Surrogate-model predictions

trinickel phosphide (110)/tin(110)
functional: ML-predicted r2SCAN+rVV10
work of separation: 2.04 J m-2

indium phosphide (110)/beryllium sulfide (110)
functional: ML-predicted r2SCAN+rVV10
work of separation: 0.29 J m-2

Pm-3m TmIn3(100) on F-43m AgI(110)
functional: ML-predicted r2SCAN+rVV10
remark: this method failed a lab check: work of separation
work of separation: 0.96 J m-2

scandium trialuminide (100)/niobium(111)
functional: ML-predicted r2SCAN+rVV10
work of separation: 3.56 J m-2

molybdenum monocarbide (10-10)/FeNi3(110)
functional: ML-predicted r2SCAN+rVV10
work of separation: 4.43 J m-2

TiPtGe(110)/cubic cadmium selenide (110)
functional: ML-predicted r2SCAN+rVV10
work of separation: 1.87 J m-2

tin(100)/ZrIr3(111)
functional: ML-predicted r2SCAN+rVV10
work of separation: 2.93 J m-2

tantalum triselenide (001)/Na2PtO2(011)
functional: ML-predicted r2SCAN+rVV10
remark: this method failed a lab check: work of separation
work of separation: 0.62 J m-2

hexagonal carbon(0001)/cobalt monosilicide (100)
functional: ML-predicted r2SCAN+rVV10
work of separation: 0.35 J m-2

ScAlN2(010) [wurtzite (10-10)]/AlInP2(100) [zincblende (110)]
functional: ML-predicted r2SCAN+rVV10
work of separation: 1.51 J m-2

ScNi2(111)/molybdenum phosphide (0001)
functional: ML-predicted r2SCAN+rVV10
work of separation: 4.59 J m-2

vanadium phosphide (10-10)/cobalt monoboride (110)
functional: ML-predicted r2SCAN+rVV10
work of separation: 3.87 J m-2

platinum diselenide (0001)/niobium-tin(111)
functional: ML-predicted r2SCAN+rVV10
work of separation: 2.33 J m-2

palladium diselenide (001)/silver aluminate (10-10)
functional: ML-predicted r2SCAN+rVV10
work of separation: 0.42 J m-2

Pm-3m LaZn(100) on Cmc21 Mg2PN3(100)
functional: ML-predicted r2SCAN+rVV10
remark: this method failed a lab check: work of separation
work of separation: 1.68 J m-2

TiRu(111)/rhodium(111)
functional: ML-predicted r2SCAN+rVV10
work of separation: 4.72 J m-2

palladium silicide (11-21)/thorium monoselenide (100)
functional: ML-predicted r2SCAN+rVV10
work of separation: 2.03 J m-2

P63/mmc TaS2(0001) on Fd-3m Mg2GeO4(111)
functional: ML-predicted r2SCAN+rVV10
remark: this method failed a lab check: work of separation
work of separation: 0.71 J m-2

yttrium oxide (110)/lanthanum gallate (001)
functional: ML-predicted r2SCAN+rVV10
work of separation: 1.7 J m-2

scandium monogermanide (111)/HfRu(110)
functional: ML-predicted r2SCAN+rVV10
work of separation: 3.25 J m-2

Pnma CoB(110) on C2/m CoGe(110)
functional: ML-predicted r2SCAN+rVV10
work of separation: 4.32 J m-2

ruthenium diboride (110)/RbTbSe2(0001)
functional: ML-predicted r2SCAN+rVV10
remark: this method failed a lab check: work of separation
work of separation: 0.54 J m-2

cobalt digermanide (111)/yttrium diboride (11-20)
functional: ML-predicted r2SCAN+rVV10
work of separation: 2.66 J m-2

Fd-3m La2Zr2O7(110) on Pm-3m KMgH3(110)
functional: ML-predicted r2SCAN+rVV10
work of separation: 0.63 J m-2

iron monosilicide (110)/strontium sulfide (100)
functional: ML-predicted r2SCAN+rVV10
work of separation: 0.82 J m-2

dysprosium dihydride (110)/molybdenum disilicide (001)
functional: ML-predicted r2SCAN+rVV10
work of separation: 2.06 J m-2

Fm-3m YSe(100) on Fm-3m ScSe(100)
functional: ML-predicted r2SCAN+rVV10
work of separation: 0.46 J m-2

lithium(110)/ZrNi3(10-11)
functional: ML-predicted r2SCAN+rVV10
work of separation: 2.65 J m-2

Pd7Se4(110)/PtSn(10-10)
functional: ML-predicted r2SCAN+rVV10
work of separation: 2 J m-2

NbRh3(100)/CaZnF4(001)
functional: ML-predicted r2SCAN+rVV10
remark: this method failed a lab check: work of separation
work of separation: 1.76 J m-2

osmium(0001)/tantalum dioxide (100)
functional: ML-predicted r2SCAN+rVV10
work of separation: 2.35 J m-2

fcc cobalt(111)/barium ditelluride (101)
functional: ML-predicted r2SCAN+rVV10
remark: this method failed a lab check: work of separation
work of separation: 1.83 J m-2